These calculated values have been blurred a little, so none is exact

## AlAs (space group F-43m), Ti migration by the vacancy mechanism, zinc-blende, on Al's site, paired with a vacancy of Al, charge -2
approximate DFT-HSE06 results
migration energy (E_m) for three-dimensional transport: 1.57 eV

## InGaAs2 (space group P-4m2), Mo migration by the interstitial mechanism, ordered zinc-blende, charge +2, unpaired electrons: 2
approximate DFT-r2SCAN results
remark: The search reached its limit of time before it had tried every likely hop, so a lower path is likelier than usual; If the spin changes on the way, to 4 unpaired electrons, the barrier in r2SCAN could be as low as 0.62 eV; If the spin changes on the way, to 4 unpaired electrons, the barrier in HSE06 could be as low as 0.62 eV
migration energy barrier E_m parallel to the (0 0 1) plane: 0.63 eV